Machine-learning estimates for materials that may not exist.

Formula  Space group  Case  Method  Remark  Result
Ge1 O7 Ta2  No. 131  interstitial H atom, under the most favorable growth conditions for the defect  ML-r2SCAN with HSE06 band edges  further charges may be stable  formation energy for E_F in the middle of the band gap -0.33 eV
Sr2HfS3F2  P4/nmm  Hf vacancy, in the growth that favours it most  ML-r2SCAN with HSE06 band edges  further charges may be stable  formation energy for E_F in the middle of the band gap 2.74 eV
Bi2O2(SeO4)  C2/c  interstitial Bi, in the growth that favours it most  ML-r2SCAN with HSE06 band edges  further charges may be stable  formation energy for E_F in the middle of the band gap 3.99 eV
potassium magnesium fluoride  No. 221  Li dopant on a Mg site, under the most favorable growth conditions for the defect  ML-r2SCAN with HSE06 band edges  further charges may be stable  formation energy for E_F in the middle of the band gap -1.70 eV
Be1 Cd4 Se5  No. 82  Al dopant on a Be site, under the most favorable growth conditions for the defect  ML-r2SCAN+rVV10 with HSE06 band edges  further charges may be stable  formation energy for E_F in the middle of the band gap -0.70 eV
BaLa2O4  Fd-3m  F on O's site, in the growth that favours it most  ML-r2SCAN with HSE06 band edges  further charges may be stable  formation energy for E_F in the middle of the band gap -1.11 eV
CdO  F-43m  interstitial H  an ML model of the study of a defect (r2SCAN, against HSE06's band edges)  further charges may be stable  defect formation energy at mid-gap under the most favorable growth conditions -0.49 eV
Ba1 O2 Se2 Sr1 Zn2  No. 156  La dopant on a Ba site, under the most favorable growth conditions for the defect  ML-r2SCAN with HSE06 band edges  further charges may be stable  formation energy for E_F in the middle of the band gap -0.70 eV